Learned estimates of DFT results.

Compound; Symmetry; Case; Method; Remark; Result
Na₆HfNp₃Mn₂Se₁₃; P3̄m1, #164; -; ML-r2SCAN+rVV10; -; effective mass (holes) 2.20 m_0
Fe; Fm3̄m, #225; isolated Cu impurity; ML-r2SCAN meta-GGA; -; enthalpy of dissolution of the solute from its elemental form 0.61 eV
HgₓMg₁₋ₓTe (x = 0.375)/Zn₀.₁₈₇₅Cd₀.₈₁₂₅Se₀.₂₅Te₀.₇₅ on InSb(110); -; -; ML-HSE06+SOC; this method failed a lab check; conduction band offset Ec(second layer) − Ec(first layer) -0.31 eV
Sc₆P₂Se₃S; Pmmm, #47; -; ML-DFT (PBEsol); -; shear modulus of elasticity 60 GPa
Tl₂O₃; P3̄m1, #164; (011̄1) surface; ML-RPBE; -; RPBE ΔE_ads(*H) -1.31 eV
Zn₆FeO₈; Fm3̄m, #225; -; ML-r2SCAN+U; without LO-TO splitting; maximum zone-center phonon frequency (no LO-TO splitting) 588 cm^-1
amorphous MgSiOxNy (Mg:Si = 52:48, O:N = 95:5); -; -; ML-r2SCAN meta-GGA; a learned potential made the glass; predicted gap with tail states 3.79 eV
CaGaSi2Rh; R3m; -; ML-r2SCAN meta-GGA; -; intrinsic resistivity at 300 K 30.6 uOhm cm
NaTaO₃/BaTiO₃ on La₀.₅Bi₀.₅AlO₃(001); -; -; an ML model of a dielectric-dependent hybrid+SOC; this method failed a lab check; conduction band offset Ec(second layer) − Ec(first layer) -0.53 eV
YGaSnO; P4̄m2, #115; (1 1 2) surface; ML-RPBE; -; RPBE ΔE_ads(*H) -0.12 eV
Y₆AgSi₂; P6̄2m, #189; -; ML-r2SCAN meta-GGA; -; unscreened plasma frequency 1.98 eV
Na₄BiInO₆; C2, #5; -; ML-DFT (PBEsol); -; ΔHf -1.51 eV atom⁻¹